Values estimated by a neural network for real and hypothetical materials (not simulated directly)

crystal; symmetry; case; method; E_m [eV]
HfO2; P42/mnm; O hopping between interstitial positions, path: the easiest; ML-HSE06 on a learned potential's paths; 1.16